Sr3MnFe2Ge3 (P4/nmm) by ML-r2SCAN meta-GGA → predicted band gap 0.00 eV
Li2SrBr4 (C2/m) by ML-r2SCAN+rVV10 → mean electron effective mass 0.42 electron masses